At the ML-r2SCAN with HSE06 band edges level, CuGa2 on AlGaN2(0001) (remark: this method failed a lab check) shows an electron injection barrier of 1.92 eV.

According to ML-r2SCAN with HSE06 band edges, ZrGa₂/AlN(0001) (remark: this method failed a lab check) has an electron injection barrier of 2.52 eV.